Neural-network predictions for possibly hypothetical materials (not calculations):

With ML-r2SCAN, we obtain for LaMgAg2Pd4 (space group Imm2) a plasma frequency of 4.08 eV.
Calculations on Bi₃NiO₆ (space group P1̄) with ML-r2SCAN+U+rVV10 yield an estimated bandgap of 0.47 eV.